Th$_{2}$Ga$_{2}$C$_{3}$ (111) (space group C2/m) was studied in ML-DFT (r2SCAN), where its work function equals 3.1 eV. Cs$_{9}$Rb$_{3}$Cu$_{3}$AgTe$_{4}$S$_{36}$ (space group P$\bar{4}$3n) was studied in ML-r²SCAN+rVV10, where its shear modulus equals 8 GPa.